C10H21Br2W3 (space group P21)
functional: ML-r2SCAN+rVV10
estimated energy band gap: 0.99 eV

Bi (space group R-3m), dilute Cu dopant
functional: ML-r2SCAN+rVV10
ΔH_sol (elemental solute reference): 1.65 eV

BFe5Te2 (space group I4/mcm), (110) surface
functional: ML-DFT (r2SCAN)
specific surface energy: 0.25 J m-2

Cu10Ga2Ni2TaZn15 (space group Fm-3m)
functional: ML-DFT (r2SCAN)
ωp: 4.05 eV

amorphous Ga84Y13Sc3 oxide
functional: ML-DFT (r2SCAN)
remark: a learned potential made the glass
estimated Eg including tail states: 3.35 eV

Ba3Lu3Ni5O24U4 (space group C2/m)
functional: ML-r2SCAN+D4
E_form: -2.96 eV atom⁻¹

MoNi4P (space group C2/m)
functional: ML-DFT (r2SCAN)
G: 81 GPa

CoLaN (space group P42/mmc)
functional: ML-DFT (r2SCAN)
K0: 127 GPa